Estimates from a network trained on simulations for possibly hypothetical materials (not calculations):

## LiSbF6 (Fm-3m)
ML-hybrid DFT (HSE06) results
sub-bandgap reflectance: 0.025